Rough figures, taken from calculations and perturbed at random.

Going by approximate dielectric-dependent hybrid + SOC, the CBM of the second layer relative to the first layer for a β-(Al₀.₁₂₅Ga₀.₈₇₅)₂O₃/β-AlGaO₃ heterostructure, (001) orientation, at the in-plane lattice constant of β-AlGaO₃ should be about 0.71 eV.
Property: VBM of the film relative to the substrate; system: I41/amd TiO2(112) on Fm-3m CaO(100); approximate r²SCAN+rVV10 with HSE06 band edges value: -2.9 eV.
Entry for O in place of As or P at the interface of In0.5Ga0.5P on GaAs(001) (1.56×10¹⁴ per cm²): approximate HSE ΔE_seg (GaAs bulk → interface) = -0.45 eV.
Here the CBM of the top layer relative to the bottom layer for the antimonene/MoS₂ vdW heterojunction is given by approximate r²SCAN+rVV10 with HSE06 band edges as 1.03 eV.
